- BaHfN2 in Cmce: ML-DFT-r2SCAN ε_inf 6.17
- trigonal Ge2Sb2SeTe4 in P-3m1: ML-r2SCAN+rVV10 hole effective mass 0.156 m0
- Pt3Sn on N-terminated diamond(111): ML-DFT-r2SCAN interfacial energy 4.67 J/m²
- Mg2Ni3Te2O12 in P42/mnm: ML-r2SCAN+U estimated band-gap energy 0.35 eV
- Ni8Zn in I4/mmm: ML-DFT-r2SCAN bulk elastic modulus 207 GPa
- amorphous Sb14Ge22Se46S18: ML-r2SCAN+D3 (remark: a learned potential made the glass) energy of formation -0.20 eV/atom
- tetragonal Al3Ta4 in I4/mmm: ML-DFT-r2SCAN shear modulus G 86 GPa
- Ge13Sb40Se47 glass: ML-r2SCAN with HSE06's shift (remark: a learned potential made the glass; this method failed a lab check) estimated optical band gap (Tauc) 0.79 eV
- (P2O5)0.342(SiO2)0.658 glass: ML-r2SCAN with HSE06's shift (remark: a learned potential made the glass; this method failed a lab check) estimated optical band gap (Tauc) 7.62 eV
- (SiO2)0.731(Ta2O5)0.132(Al2O3)0.066(TiO2)0.072 glass: ML-DFT-r2SCAN (remark: a learned potential made the glass) energy of formation -2.95 eV/atom
- cubic Al (aluminum) in Fm-3m, dilute As dopant: ML-DFT-r2SCAN heat of solution with respect to the pure elemental solute 0.78 eV
- trigonal CaTe2 in P3: ML-r2SCAN and r2SCAN+rVV10 static dielectric constant κ 15.8